Zr5SbP2 (I4/mcm, #140)
functional: ML-r2SCAN
rms Fermi velocity: 3.15 ×10⁵ m/s

SnPu2KCsTe6 (Cmme, #67)
functional: ML-HSE06
estimated least direct gap with spin-orbit coupling: 0.73 eV

Zn3Ni4Ta2 (P-3m1, #164)
functional: ML-r2SCAN
states at Fermi level with spin-orbit coupling: 0.616 per eV per atom

Ag2MgLa2TeSe2 (C2/m, #12)
functional: ML-r²SCAN+rVV10
mean sound speed: 2.11 km/s

Sr4Ge2Al3 (C2/m)
functional: ML-r2SCAN
interband ε2 (2 eV): 15.0

Ag5Mn4Gd (P4/mmm, #123)
functional: ML-r2SCAN
permittivity at 633 nm (ε2): 11.5

CoPt8Cu2 (C2/m)
functional: ML-r2SCAN
cohesive energy with spin-orbit coupling: 4.99 eV/atom

Ca2Ni2GeGa (P1, #1)
functional: ML-r2SCAN
elastic constant (C11): 112 GPa

In2Mn2Li2I5Br4 (P3m1, #156)
functional: ML-r²SCAN+U+rVV10
magnetisation: 0.004 T

BeHgO2 (I-42d, #122)
functional: ML-r2SCAN
electron polaron binding: 58 meV

CdTi3Mg2P3Se21 (P-1, #2)
functional: ML-r²SCAN+rVV10 shifted to the HSE06 gap
refractive index at 589 nm: 3.04

Al4Zr12Si27 (P-1, #2)
functional: ML-r2SCAN
density: 4.57 g/cm³

ZnLiGe3N5 (P21, #4)
functional: ML-r2SCAN
distance to the next conduction band: 1.53 eV

Sr4Sb4Se11 (Pnnm, #58)
functional: ML-r²SCAN + SOC
conduction spin splitting: 0.0 meV

HfAu2Ta4Te (P-3m1, #164)
functional: ML-r2SCAN
highest plasma frequency: 3.41 eV

CuBeSi3As5 (P1), at 300 K
functional: ML-r2SCAN
frequency below which heat is carried (50%): 53.6 cm-1